Machine-learning estimates for known or invented materials:

With ML-r2SCAN, we obtain for cubic Cs-Ag compound CsAg(100) surface in #198 a surface energy of 0.13 J/m².

Calculations on a Hf2Pd contact on Ge(111) with ML-r2SCAN yield an interface energy of 0.18 J/m².

Calculations on Na(110) on Sn-ended SrSnO3(010) (orthorhombic perovskite structure) with ML-r2SCAN+rVV10 with HSE06 band edges yield an electron barrier of -0.15 eV.

With ML-r2SCAN, we obtain for the (11-2) surface of YScZrO5 in P-1 (from the bulk band edges) an ionization potential of 6.79 eV.

With ML-r2SCAN, we obtain for a dilute Pd solute in Nb in P63/mmc a heat of solution from its element of -0.67 eV.

With ML-r2SCAN, we obtain for the (111) surface of SrPb2(BO3)2 in P-1 a surface energy of 0.34 J/m².

With ML-r2SCAN+rVV10 with HSE06 band edges, we obtain for monoclinic AlWO4(20-1) covered by tetragonal CuAlSe2(110) a valence offset (film less substrate) of 1.31 eV.

With ML-r2SCAN, we obtain for tetragonal CuBS2(001) surface in #115 (from the bulk band edges) an ionization potential of 4.22 eV.

Calculations on half-Heusler CaAuBi with ML-PBEsol with spin–orbit coupling yield a resistivity at 300 K of 34.3 μΩ cm.

With ML-r2SCAN+rVV10, we obtain for a film of pyrochlore Bi2Ir2O7(110) on monoclinic Ni3Sn4(001) (remark: this method failed a lab check) a work of separation of 1.82 J/m².

With ML-r2SCAN+rVV10, we obtain for a Hf(0001) coating on PbWO4(101) (remark: this method failed a lab check) a work of separation of 2.19 J/m².

Calculations on Sr6CoCu2Bi3Au6 in C2/m with ML-PBEsol yield a bulk modulus of 56 GPa.